Estimates, from a fitted model

For each compound: ML-estimated bulk modulus B [GPa]; ML-estimated Debye θ [kelvins]; ML-estimated thermal conductivity k [W/(m K)]
Ba3MoTa0.2P0.8O8.5: 61, 308, 1.42
Mg3Sb1.98Te0.02: 38.9, 227, 1.59
Ba3In4O9 (space group R-3m): 113, 322, 3.27
AlNb0.2Mo0.8F6: 43.4, 424, 3.44
Ni2OZr3 (space group P4132): 175, 338, 4.43
Cr0.1W0.9: 302, 382, 90
K7Br3O2: 19.4, 220, 1.29
Sc0.02Ti1.98Te3: 51, 227, 1.35
FeSb2Se4 (space group P42/mbc): 30.6, 172, 1.26
YPt3C: 187, 240, 10.8
P0.0712Ga0.8188B2: 138, 641, 23.7
CuP: 99, 346, 18.0
Mo2CaC2 (space group P4/mbm): 158, 437, 21.8
Mo3Ni2: 257, 453, 17.2
Ag2HgSe2: 53, 139, 0.352
Gd5InGa3: 58, 217, 4.61